Estimates from a network trained on simulations for real and hypothetical materials.

ML-HSE06 on a learned potential's paths predicts that Cd vacancy hopping in Cd2NiO3 (space group #164) (ion charge: 2, path: the easiest) has a migration energy ΔEm of 0.89 eV. ML-r²SCAN+rVV10 predicts that Zr3SeCl7 (space group #156) has an effective mass of a hole (m*h) of 7.8 m_0. ML-DFT (r2SCAN) predicts that Ag2MnGeS4 (space group Pna21) has an estimated band-gap energy of 1.57 eV. ML-r²SCAN+rVV10 with HSE06 band edges predicts that the CuMnAs (001)/c-BN (111)B contact (remark: this method failed a lab check) has an electron barrier height of 3.90 eV. ML-HSE06 + SOC predicts that In0.5625Al0.25Ga0.1875As/In0.8125Al0.1875As, pseudomorphic on InP(001) (remark: this method failed a lab check) has an Ec(In0.8125Al0.1875As) - Ec(In0.5625Al0.25Ga0.1875As) of -0.13 eV. ML-hybrid DFT (HSE06) gives a (110) slab of PtTiO3 (space group #87) (from the bulk band edges) a valence band maximum below the vacuum level of 6.09 eV. ML-DFT (r2SCAN) predicts that BaBe15O16 (space group P3m1) (temperature: 300) has a directionally averaged lattice thermal conductivity κl at 300 K for a monoisotopic composition (Peierls–Boltzmann equation, r2SCAN) of 23.4 W/(m K). ML-DFT (r2SCAN) gives Ti4C2BiS (space group P-6m2) a shear modulus G of 89 GPa. ML-r²SCAN+rVV10 predicts that amorphous Ge16In5Se79 (remark: a learned potential made the glass) has a per-atom formation energy of -0.13 eV per atom. ML-r²SCAN+rVV10 predicts that Ru2Si (010)/Pb2ZrTiO6 (110) [perovskite (100)] (remark: this method failed a lab check) has an ideal work of separation of 1.60 J m⁻². ML-hybrid DFT (HSE06) gives Be15CrO16 (space group P-4m2) an estimated band-gap energy of 3.10 eV. ML-DFT (r2SCAN) gives HfZr2Ni2Rh2P4 (space group #6) a bare plasma frequency ωpl of 2.11 eV. ML-DFT (r2SCAN) predicts that Rb2Al2As2O7 (space group #164) has an estimated band-gap energy of 4.77 eV. ML-DFT (r2SCAN) predicts that MgZn2BeS4 (space group #121) has an electron band mass of 0.275 m_0. ML-r²SCAN+rVV10 gives Dy2H44C8Br3O20F3 (space group P-1) a compression modulus of 21.9 GPa. ML-DFT (r2SCAN) gives amorphous Co26Al30Nb20Ta24 (remark: a learned potential made the glass; the modulus is about 15% above a fully relaxed glass's) a tensile modulus of 154 GPa. ML-HSE06 + SOC predicts that In0.0625Al0.3125Ga0.625Sb/CdSe, pseudomorphic on GaSb(001) (remark: this method failed a lab check) has an Ev(In0.0625Al0.3125Ga0.625Sb) - Ev(CdSe) of 1.36 eV. ML-r²SCAN+U, with HSE06's ε∞ gives K7NaCo4Pb4O16 (space group Pmm2) a static dielectric constant of 12.0. ML-r²SCAN+rVV10 predicts that Li6Ca5Ge2Se10 (space group #146) has an electron band mass of 0.68 m_0. ML-r²SCANh gives Ba8In8O19 (space group #8) a static dielectric constant of 15.8. ML-DFT (r2SCAN) predicts that NbSi3 on amorphous HfO2 with 2 O/nm² between them (remark: a learned potential made the glass; this method failed a lab check) has an effective workfunction Φ_eff of 3.94 eV. ML-PBE0 predicts that Hf4Zn7NiRu4Se3O21 (space group P4mm) has an electronic contribution to the dielectric constant of 4.95. ML-DFT (r2SCAN) predicts that the W–GaN (0001) interface has an interfacial energy of 2.03 J m⁻². ML-DFT (r2SCAN) gives the (10-10) surface of InMo3Ni3 (space group P63/m) a r²SCAN adsorption energy of N of -1.45 eV. ML-DFT (r2SCAN) predicts that CoPd2As4 (space group #12) has a compression modulus of 123 GPa. ML-DFT (r2SCAN) gives La3Sc2Al3O12 (space group #230) an electron band mass of 0.97 m_0. an ML model of a dielectric-dependent hybrid + SOC gives AgNbO3/Ba0.5Pb0.5SnO3, pseudomorphic on Ba0.5Ca0.5Hf0.75Ge0.25O3(001) (remark: this method failed a lab check) an Ec(Ba0.5Pb0.5SnO3) - Ec(AgNbO3) of 0.22 eV. ML-DFT (r2SCAN) predicts that a crystalline V3MoC4 electrode on amorphous HfSiO4, interfacial oxygen 4.5 nm⁻² (remark: a learned potential made the glass; this method failed a lab check) has an effective workfunction Φ_eff of 4.46 eV. ML-hybrid DFT (HSE06) predicts that WO3(N2O4) (space group #1) has an estimated band-gap energy of 2.69 eV. ML-r²SCAN+rVV10 with HSE06 band edges gives the Ta2Se–single-layer HfSe2 interface (remark: this method failed a lab check) an electron barrier height of 0.18 eV. ML-hybrid DFT (HSE06) gives a Ni substitutional on Mg (Ni_Mg) in BaMg3(CO3)4 (space group #155) (remark: further charges may be stable) a (0/−) acceptor level above the valence band of 4.91 eV. an ML model of the study of adsorption in HSE06 (starting from r²SCAN's structures) predicts that the (010) surface of Ta5Nb2Co5 (space group C2/m) has a ΔE_O* (HSE06) of -2.60 eV.